Hf3Ir2Si4 [C2/m] was studied in ML-DFT-r2SCAN, where its mean sound speed equals 3.02 km/s.
intermetallic Y3WIr2 [Cmmm] was studied in ML-DFT-r2SCAN, where its mean sound speed equals 2.40 km/s.
Within ML-DFT-r2SCAN, LaInGe (lanthanum indium germanide) [P6_3/mmc] is found to have a mean sound speed of 2.47 km/s.
intermetallic Y3Ru2Zn4 [C2/m] was studied in ML-DFT-r2SCAN, where its mean sound speed equals 2.35 km/s.
Sc6WGe2S14 [P1] was studied in ML-DFT-r2SCAN, where its mean sound speed equals 3.08 km/s.
Within ML-r2SCAN+U, Ca3ZnSnO6 (calcium zinc tin oxide) [R-3c] is found to have a mean sound speed of 3.84 km/s.
intermetallic Ba3Ni2Cu7 [R-3m] was studied in ML-DFT-r2SCAN, where its mean sound speed equals 1.86 km/s.
CaRh2In5 [Immm] was studied in ML-DFT-r2SCAN, where its mean sound speed equals 1.89 km/s.
Sc3HfO7 (scandium hafnium oxide) [Cmcm] was studied in ML-DFT-r2SCAN, where its mean sound speed equals 4.23 km/s.
Within ML-DFT-r2SCAN, Cu2InAlSe4 (copper indium aluminum selenide) [I-42m] is found to have a mean sound speed of 2.50 km/s.
Within ML-DFT-r2SCAN, Ti2SrN (titanium strontium nitride) [P6_3/mmc] is found to have a mean sound speed of 3.47 km/s.
intermetallic Cr4Co8PdPt3 [Pmmm] was studied in ML-DFT-r2SCAN, where its mean sound speed equals 3.34 km/s.
Within ML-DFT-r2SCAN, WNb14Mo [P4/mmm] is found to have a mean sound speed of 1.98 km/s.
LiAgSn3H6S3O19 [Fddd] was studied in ML-DFT-r2SCAN, where its mean sound speed equals 3.05 km/s.
BaAu3Si (barium gold silicide) [P4/nmm] was studied in ML-DFT-r2SCAN, where its mean sound speed equals 1.69 km/s.
Within ML-DFT-r2SCAN, Sc9TaAl3Rh2Pb6 [P2/m] is found to have a mean sound speed of 2.55 km/s.
Within ML-DFT-r2SCAN, CrSi2Rh [P4/mmm] is found to have a mean sound speed of 4.04 km/s.
Within ML-DFT-r2SCAN, Mg8AlCuGe [I4/mmm] is found to have a mean sound speed of 3.63 km/s.
Within ML-r2SCAN+rVV10, LiSe (lithium selenide) [Fm-3m] is found to have a mean sound speed of 2.56 km/s.
Within ML-r2SCAN+U, CuSr2(AsO4)2 [P-1] is found to have a mean sound speed of 2.74 km/s.
Within ML-r2SCAN+rVV10, C2H4AgN5O5 [Cc] is found to have a mean sound speed of 2.01 km/s.
V2MnCoCu2Al2 [P-4m2] was studied in ML-DFT-r2SCAN, where its mean sound speed equals 3.92 km/s.
K3InBr6 (potassium indium bromide) [P2_1/c] was studied in ML-r2SCAN+rVV10, where its mean sound speed equals 1.66 km/s.
Within ML-r2SCAN+rVV10, Ga2InAsSe3 [Cm] is found to have a mean sound speed of 2.35 km/s.